Machine-learning estimates, not calculations

HoTl(110)/CuTe(001) interface by ML-estimated r2SCAN+rVV10 -> interfacial work of separation 1.21 J/m2
Ba2ZnAs2(010)/Rb2O(110) interface by ML-estimated r2SCAN+rVV10 -> interfacial work of separation 0.66 J/m2
Ru(10-10)/ThSe(100) interface by ML-estimated r2SCAN+rVV10 -> interfacial work of separation 3.62 J/m2
fluorite-structured CdF2(111) with a Ni(001) overlayer by ML-estimated r2SCAN+rVV10 (remark: this method failed a lab check: a work of adhesion's change between two substrates) -> interfacial work of separation 1.05 J/m2
TiAl(101)/BaAg2(011) interface by ML-estimated r2SCAN+rVV10 -> interfacial work of separation 1.73 J/m2
P6/mmm YSi2(10-10) on P42/mnm ZnSb2O6(100) by ML-estimated r2SCAN+rVV10 (remark: this method failed a lab check: work of separation) -> interfacial work of separation 2.67 J/m2
SrO(100)/NaCl(100) interface by ML-estimated r2SCAN+rVV10 -> interfacial work of separation 0.36 J/m2
Co2B(110)/tetragonal ZrO2(101) interface by ML-estimated r2SCAN+rVV10 (remark: this method failed a lab check: work of separation) -> interfacial work of separation 2 J/m2
NbPd3(101)/ZrSi2(021) interface by ML-estimated r2SCAN+rVV10 -> interfacial work of separation 3.95 J/m2
Zr3Te(100)/cubic CsPbBr3(100) interface by ML-estimated r2SCAN+rVV10 (remark: this method failed a lab check: work of separation) -> interfacial work of separation 1.53 J/m2
ScPt3(110)/MnIr(110) interface by ML-estimated r2SCAN+rVV10 -> interfacial work of separation 4.6 J/m2
Ni2B(110)/β-W(100) interface by ML-estimated r2SCAN+rVV10 -> interfacial work of separation 5.5 J/m2
NdTe(100)/CuSe2(101) interface by ML-estimated r2SCAN+rVV10 -> interfacial work of separation 1.47 J/m2
HfN(100)/Mo2N(100) interface by ML-estimated r2SCAN+rVV10 -> interfacial work of separation 2.66 J/m2
Fm-3m CeO2(110) on F-43m GaSb(110) by ML-estimated r2SCAN+rVV10 -> interfacial work of separation 0.47 J/m2
TiPtGe(110)/BaMgF4(010) interface by ML-estimated r2SCAN+rVV10 -> interfacial work of separation 1.15 J/m2
Hf(0001)/Ti3Al(10-10) interface by ML-estimated r2SCAN+rVV10 -> interfacial work of separation 4.12 J/m2
PbSb2O6(11-20)/NdAlO3(10-11) interface by ML-estimated r2SCAN+rVV10 -> interfacial work of separation 1.83 J/m2
Hf3AlN(001)/Mg2Si(110) interface by ML-estimated r2SCAN+rVV10 (remark: this method failed a lab check: work of separation) -> interfacial work of separation 2.06 J/m2
Fm-3m NdS(100) on Cmcm NbB(010) by ML-estimated r2SCAN+rVV10 -> interfacial work of separation 2.17 J/m2
δ-NbN(100)/DyH2(111) interface by ML-estimated r2SCAN+rVV10 -> interfacial work of separation 2.06 J/m2
YPd3(111)/PdHg(101) interface by ML-estimated r2SCAN+rVV10 -> interfacial work of separation 2.91 J/m2
YAg(111)/MgPd(111) interface by ML-estimated r2SCAN+rVV10 -> interfacial work of separation 2.87 J/m2
TiSi2(111) (C54 type) with an Os(0001) overlayer by ML-estimated r2SCAN+rVV10 (remark: this method has passed no lab check, and failed one on pairs that react) -> interfacial work of separation 4.14 J/m2